Machine-learning estimates (not calculations):

When Se_S in trigonal Mg2SeS [P3m1] (growth conditions giving the lowest defect formation energy) is calculated with ML-r2SCAN with HSE06 band edges (remark: further charges may be stable), the defect formation energy at mid-gap is -0.1 eV.

When W_V in triclinic Bi4V2O11 [P-1] (growth conditions giving the lowest defect formation energy) is calculated with ML-r2SCAN with HSE06 band edges (remark: further charges may be stable), the defect formation energy at mid-gap is 0.1 eV.

We ran ML-r2SCAN+rVV10 with HSE06 band edges on H_i in rhombohedral Sb2TeSe2 [R3m] (growth conditions giving the lowest defect formation energy) (remark: further charges may be stable) and found that its defect formation energy at mid-gap is 1.4 eV.

When N on Ge's site in BaCu2GeS4 [P3121] (in the growth that favours it most) is calculated with ML-r2SCAN with HSE06 band edges (remark: further charges may be stable), the defect formation energy at mid-gap is 3.6 eV.

When V_Tl in triclinic TlBiP2Se6 [P1] (growth conditions giving the lowest defect formation energy) is calculated with ML-r2SCAN with HSE06 band edges (remark: further charges may be stable), the defect formation energy at mid-gap is -0.1 eV.

When N_S in orthorhombic SrS3 [Aea2] (growth conditions giving the lowest defect formation energy) is calculated with ML-r2SCAN+rVV10 with HSE06 band edges (remark: further charges may be stable), the defect formation energy at mid-gap is 2.6 eV.

When interstitial O in SrZnO2 [P3121] (in the growth that favours it most) is calculated with ML-r2SCAN with HSE06 band edges (remark: further charges may be stable), the defect formation energy at mid-gap is 1.4 eV.

When Li_Sr in monoclinic Sr2In2O5 [C2/m] (growth conditions giving the lowest defect formation energy) is calculated with ML-r2SCAN with HSE06 band edges (remark: further charges may be stable), the defect formation energy at mid-gap is 0.9 eV.

When C_i in triclinic Sb8Se3S9 [P-1] is calculated with an ML model of the study of a defect (r2SCAN+rVV10, against HSE06's band edges) (remark: further charges may be stable), the defect formation energy at mid-gap under the most favorable growth conditions is 2.9 eV.

When Sn vacancy in In2SnS4 [Pnma] (in the growth that favours it most) is calculated with ML-r2SCAN with HSE06 band edges (remark: further charges may be stable), the defect formation energy at mid-gap is 0.7 eV.

When Ti_Al in monoclinic SrAl4O7 [C2/c] (growth conditions giving the lowest defect formation energy) is calculated with ML-r2SCAN with HSE06 band edges (remark: further charges may be stable), the defect formation energy at mid-gap is 0.0 eV.

When Ir on S's site in InIrS3 [R-3] (in the growth that favours it most) is calculated with ML-r2SCAN+rVV10 with HSE06 band edges (remark: further charges may be stable), the defect formation energy at mid-gap is 3.0 eV.

When Cu_Be in orthorhombic Zn2Be3Te5 [Cmc2_1] (growth conditions giving the lowest defect formation energy) is calculated with ML-r2SCAN with HSE06 band edges (remark: further charges may be stable), the defect formation energy at mid-gap is -0.5 eV.

We ran an ML model of the study of a defect (r2SCAN, against HSE06's band edges) on interstitial Pt in Ca4MgO5 [I4] (remark: further charges may be stable) and found that its defect formation energy at mid-gap under the most favorable growth conditions is 6.5 eV.

When Si_Al in orthorhombic AuAlTe2 [Ibam] (growth conditions giving the lowest defect formation energy) is calculated with ML-r2SCAN+rVV10 with HSE06 band edges (remark: further charges may be stable), the defect formation energy at mid-gap is 0.6 eV.

When Ge_i in monoclinic Tb4Y2Si4Ge2O21 [P2_1/c] (growth conditions giving the lowest defect formation energy) is calculated with ML-r2SCAN with HSE06 band edges (remark: further charges may be stable), the defect formation energy at mid-gap is 3.9 eV.

We ran ML-r2SCAN with HSE06 band edges on V_Ca in monoclinic Li4Ca2MgGe2N6 [Cc] (growth conditions giving the lowest defect formation energy) (remark: further charges may be stable) and found that its defect formation energy at mid-gap is 2.4 eV.

When Br on Se's site in ZnSe [F-43m] (in the growth that favours it most) is calculated with ML-r2SCAN with HSE06 band edges (remark: further charges may be stable), the defect formation energy at mid-gap is 0.1 eV.

When a Ho-for-Pb substitution in BaPbSiS4 [P21/m, monoclinic] (optimal growth conditions for forming the defect) is calculated with ML-r2SCAN+rVV10 with HSE06 band edges (remark: further charges may be stable), the defect formation energy at mid-gap is 0.5 eV.

We ran an ML model of the study of a defect (r2SCAN, against HSE06's band edges) on Cl_O in triclinic Hf3TiO8 [P-1] (remark: further charges may be stable) and found that its defect formation energy at mid-gap under the most favorable growth conditions is 1.2 eV.

When interstitial Na in SrCa2O3 [Immm] is calculated with an ML model of the study of a defect (r2SCAN, against HSE06's band edges) (remark: further charges may be stable), the defect formation energy at mid-gap under the most favorable growth conditions is 2.5 eV.

We ran ML-r2SCAN with HSE06 band edges on V_Zr in tetragonal Zr2(BO4)(PO4) [I-4] (growth conditions giving the lowest defect formation energy) (remark: further charges may be stable) and found that its defect formation energy at mid-gap is 4.1 eV.

When Ge on Si's site in AlSiO3(OH) [P21/c] (in the growth that favours it most) is calculated with ML-r2SCAN with HSE06 band edges (remark: further charges may be stable), the defect formation energy at mid-gap is 0.6 eV.

We ran ML-r2SCAN with HSE06 band edges on Mg vacancy in Mg4TiN4 [P-1] (in the growth that favours it most) (remark: further charges may be stable) and found that its defect formation energy at mid-gap is 3.8 eV.

We ran ML-r2SCAN with HSE06 band edges on Si_Zn in tetragonal Ba2ZnSi2O7 [P-42_1m] (growth conditions giving the lowest defect formation energy) (remark: further charges may be stable) and found that its defect formation energy at mid-gap is -0.1 eV.

We ran ML-r2SCAN with HSE06 band edges on Ga vacancy in Ag2Ga2Te3S [C2] (in the growth that favours it most) (remark: further charges may be stable) and found that its defect formation energy at mid-gap is 1.5 eV.

When F_Te in orthorhombic TiTe7O16 [Immm] is calculated with an ML model of the study of a defect (r2SCAN, against HSE06's band edges) (remark: further charges may be stable), the defect formation energy at mid-gap under the most favorable growth conditions is 1.9 eV.

We ran ML-r2SCAN with HSE06 band edges on Se_Sb in orthorhombic AgAlSeSb [I2_12_12_1] (growth conditions giving the lowest defect formation energy) (remark: further charges may be stable) and found that its defect formation energy at mid-gap is 1.0 eV.

We ran ML-r2SCAN+rVV10 with HSE06 band edges on S_i in monoclinic HfZr2S6 [C2] (growth conditions giving the lowest defect formation energy) (remark: further charges may be stable) and found that its defect formation energy at mid-gap is 1.1 eV.

We ran ML-r2SCAN with HSE06 band edges on interstitial H in MgGeO3 [R-3] (in the growth that favours it most) (remark: further charges may be stable) and found that its defect formation energy at mid-gap is 0.8 eV.

When Li_Zn in monoclinic Cd2ZnTe3 [Cc] (growth conditions giving the lowest defect formation energy) is calculated with ML-r2SCAN+rVV10 with HSE06 band edges (remark: further charges may be stable), the defect formation energy at mid-gap is 0.1 eV.

When Si_Fe in orthorhombic Ca2Fe2O5 [Ima2] (growth conditions giving the lowest defect formation energy) is calculated with ML-r2SCAN with HSE06 band edges (remark: further charges may be stable), the defect formation energy at mid-gap is 0.7 eV.